triclinic NaAgCaBr4 (P-1) by ML-r2SCAN+rVV10 -> formation energy from the elements -1.59 eV/atom
monoclinic PtTeO5 (P2_1/c) by ML-r2SCAN+rVV10 -> formation energy from the elements -0.82 eV/atom
tetragonal Ba6ZnCo2Ag3 (P4/nmm) by ML-DFT (r2SCAN) -> formation energy from the elements -0.04 eV/atom
hexagonal YCo3Mg2 (P-62m) by ML-DFT (r2SCAN) -> formation energy from the elements 0.00 eV/atom